ML estimates for known or invented materials (not simulated directly).

Calculations on Na$_{6}$O$_{9}$Cr$_{2}$ (Fm$\bar{3}$m, #225) with ML-HSE06 yield a predicted electronic band gap of 2.91 eV.
Calculations on amorphous W66P24B10 with ML-r2SCAN (remark: a learned potential made the glass) yield an energy of formation ΔE$_{f}$ of 0.09 eV atom⁻¹.
Calculations on Mo$_{5}$MnTbS$_{8}$ (P1, #1) with ML-r2SCAN yield an E$_{f}$ of -1.08 eV atom⁻¹.
With ML-r2SCAN+rVV10, we obtain for monolayer MoSSe (Se side down) on Au(111) an unrelaxed work of adhesion of 0.63 J m-2.
Calculations on VB on top of Ga$_{2}$AsP (110) with ML-r2SCAN yield a γ$_{int}$ of 1.96 J m-2.
Calculations on BeB$_{2}$C$_{2}$ (2 3 1) (Pmmn, #59) (from the bulk band edges) with ML-r2SCAN yield an IP of 5.10 eV.
With ML-r2SCAN, we obtain for Sc$_{3}$Y$_{2}$N$_{4}$ (P$\bar{3}$m1, #164) a modulus of elasticity in shear of 78 GPa.
Calculations on K (110) deposited on Si$_{2}$N$_{2}$O (110) with ML-r2SCAN+rVV10 with HSE06 band edges yield a Schottky barrier to the conduction band of 3.06 eV.
With ML-r2SCAN+rVV10 with HSE06 band edges, we obtain for monolayer PtS$_{2}$ in contact with NbC (100) (remark: this method failed a lab check) a Schottky barrier to the conduction band of 0.70 eV.
With ML-r2SCAN+U, we obtain for Ti$_{3}$Ir$_{2}$Ca$_{3}$O$_{12}$ (Ia$\bar{3}$d, #230) a valence-band hole effective mass of 3.9 m0.
With ML-r2SCAN with HSE06 band edges, we obtain for a promethium substitutional on iridium (Pm$_\text{Ir}$) in Ir$_{2}$ScBiS$_{6}$ (P2$_{1}$/m, #11) (in the growth that favours it most) (remark: further charges may be stable) a defect formation enthalpy with the Fermi energy at midgap of 1.82 eV.
Calculations on ordered Ba$_{0.75}$Sr$_{2.25}$BeO$_{4}$ (Cc, #9) with ML-r2SCAN yield a direction-averaged phonon thermal conductivity of the isotopically pure crystal at 300 K from the Boltzmann transport equation with r2SCAN of 1.53 W/m·K.